Compound & Space group & Theory & ε$_{2}$^inter(1.5 eV) \\
\hline
NdScNi & Pnma & ML-r2SCAN & 22.9 \\
Ta2CuP & P21/m & ML-r2SCAN & 26.8 \\
KAgF$_{5}$ & P3m1, #156 & ML-r2SCAN & 1.69 \\
ThCrB & P4/nmm & ML-r2SCAN & 30.6 \\
Ag$_{8}$ZnGa$_{2}$ & C2/m, #12 & ML-r2SCAN & 17.4 \\
Nb24Al6Co3Ge2O & Cmmm & ML-r2SCAN & 36.3 \\
Al$_{4}$Mg & I4/m, #87 & ML-r2SCAN & 34.1 \\
Fe$_{8}$Pd$_{2}$Ga & Immm, #71 & ML-r2SCAN & 24.1 \\